Neural-network predictions for possibly hypothetical materials:

[ML-r2SCAN+rVV10] ScTiP2 (R-3m, rhombohedral), interchange of one P atom and one Sc atom, charge: 0: antisite pair formation energy (nearby sites) = 7.46 eV
[ML-HSE06 hybrid DFT] glassy GeSbTeS (atomic ratio Ge:Sb:Te:S = 10:11:59:20) (remark: a learned potential made the glass): predicted bandgap without tail states = 1.42 eV
[ML-r2SCAN+rVV10 with HSE06 band edges] 1L HfSe2/Ir(100) interface (remark: this method failed a lab check): Ec − EF at the interface = 0.46 eV
[ML-HSE06 with spin–orbit coupling] Al0.5625Ga0.4375N/In0.125Al0.875N heterojunction, coherently strained to (10−10)-oriented AlN (remark: this method failed a lab check): ΔEc (In0.125Al0.875N relative to Al0.5625Ga0.4375N) = -0.15 eV
[ML-r2SCAN meta-GGA] amorphous B52Hf48 oxynitride with 15% N (remark: a learned potential made the glass): static relative permittivity εr = 11.7
[ML-r2SCAN+rVV10] glassy LuSiSeS (atomic ratio Lu:Si:Se:S = 17:17:30:36) (remark: a learned potential made the glass): energy of formation ΔEf = -0.99 eV atom⁻¹
[ML-r2SCAN+rVV10 with HSE06 band edges] monolayer HfSe2 on In(001) (remark: this method failed a lab check): Ec − EF at the interface = 0.21 eV
[ML-HSE06 hybrid DFT] Cu3Ga3Te4Se2 (C2, monoclinic), Ni on the Cu site (NiCu) (remark: further charges may be stable): donor level (0/+) above Ev = 0.29 eV